Output of a DFT surrogate for known or invented materials:

crystal & space group & case & functional & ionization potential (IP) [eV] \\
\hline
KNpGeO5 (1 1 0) surface & C2/c & from the bulk band edges & ML-HSE06 & 6.4 \\
BaLuO3 (1 0 -1) surface & P21/c & from the bulk band edges & ML-r2SCAN & 4.7 \\
CaZnO2 (0 1 0) surface & Pc & from the bulk band edges & ML-r2SCAN & 4.8 \\
BaCo2(PO4)2 (0 1 0) surface & P-1 & from the bulk band edges & ML-r²SCAN+U & 6.3 \\